Estimates for ideal, clean interfaces

Compound	Method	Remark	Result
cubic KZnF3(110)/rhombohedral TlBiS2(10-14) interface	ML-predicted r²SCAN+rVV10	-	work of separation (WoS) 0.5 J/m2
cubic NiMnSb(100)/AlB2-type YSi2(11-20) interface	ML-predicted r²SCAN+rVV10	-	work of separation (WoS) 2.7 J/m2
Cu3Au-type PaIr3(100)/tetragonal SrNb4O6(001) interface	ML-predicted r²SCAN+rVV10	-	work of separation (WoS) 2.7 J/m2
zinc-blende ZnTe(110)/rhombohedral Ba2BiSbO6(0001) interface	ML-predicted r²SCAN+rVV10	-	work of separation (WoS) 0.4 J/m2
Fm-3m Ir(111) on Pm-3n V3Sb(111)	ML-predicted r²SCAN+rVV10	-	work of separation (WoS) 5.4 J/m2
fcc Th(100)/orthorhombic SrCO3(101) interface	ML-predicted r²SCAN+rVV10	this method failed a lab check: work of separation	work of separation (WoS) 0.8 J/m2
rhombohedral RbLaSe2(10-14)/cubic Hg3S2Cl2(100) interface	ML-predicted r²SCAN+rVV10	-	work of separation (WoS) 0.8 J/m2
W-terminated WC(0001)–NiAl(110) interface	ML-predicted r²SCAN+rVV10	this method has passed no lab check, and failed one on pairs that react	interfacial cleavage energy 4.4 J/m2
P6/mmm AlB2(10-12) on F-43m ZrCoBi(100)	ML-predicted r²SCAN+rVV10	this method failed a lab check: work of separation	work of separation (WoS) 2.9 J/m2
Fm-3m LaTe(100) on Fm-3m NdTe(100)	ML-predicted r²SCAN+rVV10	-	work of separation (WoS) 1.2 J/m2
tetragonal Hf3Te2(001)/B20 PdGa(100) interface	ML-predicted r²SCAN+rVV10	-	work of separation (WoS) 0.7 J/m2
ZrC(001)–TiN(001) interface	ML-predicted r²SCAN+rVV10	this method has passed no lab check, and failed one on pairs that react	interfacial cleavage energy 1.4 J/m2
cubic Si(100)/cubic CeO2(111) interface	ML-predicted r²SCAN+rVV10	-	work of separation (WoS) 1.9 J/m2
P6/mmm TiB2(0001) on I41/amd Mo2N(001)	ML-predicted r²SCAN+rVV10	-	work of separation (WoS) 5 J/m2
tetragonal Hf3Si2(111)/bcc W(111) interface	ML-predicted r²SCAN+rVV10	-	work of separation (WoS) 4.8 J/m2
bcc W(110)/hexagonal Hf(10-10) interface	ML-predicted r²SCAN+rVV10	-	work of separation (WoS) 5 J/m2
P63/mmc CuScO2(10-10) on P63/mmc MoSe2(0001)	ML-predicted r²SCAN+rVV10	-	work of separation (WoS) 0.4 J/m2
rhombohedral RbHoSe2(0001)/α-GaGeTe(0001) interface	ML-predicted r²SCAN+rVV10	-	work of separation (WoS) 0.2 J/m2
cubic Ho2O3(110)/post-perovskite CaPtO3(110) interface	ML-predicted r²SCAN+rVV10	-	work of separation (WoS) 2.5 J/m2
orthorhombic SrRuO3(010)/orthorhombic Ru2Si(001) interface	ML-predicted r²SCAN+rVV10	-	work of separation (WoS) 2.8 J/m2
cubic CaS(100)/tetragonal SnO(001) interface	ML-predicted r²SCAN+rVV10	-	work of separation (WoS) 0.3 J/m2
Fm-3m Pd(110) on Pnma MoO3(100)	ML-predicted r²SCAN+rVV10	this method failed a lab check: work of separation	work of separation (WoS) 1 J/m2
Fm-3m Pt(111) on Pnma TlAgTe(001)	ML-predicted r²SCAN+rVV10	this method failed a lab check: work of separation	work of separation (WoS) 2.1 J/m2
orthorhombic Pd2B(101)/hexagonal K3P(10-10) interface	ML-predicted r²SCAN+rVV10	this method failed a lab check: work of separation	work of separation (WoS) 1.1 J/m2
rock salt-type TaN(110)–Rh(001) interface	ML-predicted r²SCAN+rVV10	this method has passed no lab check, and failed one on pairs that react	interfacial cleavage energy 5.2 J/m2
R-3m Y2C(0001) on P-3m1 TiTe2(0001)	ML-predicted r²SCAN+rVV10	-	work of separation (WoS) 2.6 J/m2
cubic Cu3Au(110)/rhombohedral B(01-12) interface	ML-predicted r²SCAN+rVV10	this method failed a lab check: work of separation	work of separation (WoS) 3.3 J/m2
trigonal Sc2C(0001)/tetragonal Ba2Nb5O9(001) interface	ML-predicted r²SCAN+rVV10	-	work of separation (WoS) 2.4 J/m2
F-43m SiC(110) on Fm-3m HfO2(110)	ML-predicted r²SCAN+rVV10	-	work of separation (WoS) 2.4 J/m2
L10 NbIr(100)/cubic Cu3Au(100) interface	ML-predicted r²SCAN+rVV10	-	work of separation (WoS) 3.9 J/m2
tetragonal Mo2B(101)/fcc Au(111) interface	ML-predicted r²SCAN+rVV10	-	work of separation (WoS) 3.3 J/m2
cubic HoTl(100)/WC-type ZrTe(11-20) interface	ML-predicted r²SCAN+rVV10	-	work of separation (WoS) 2.1 J/m2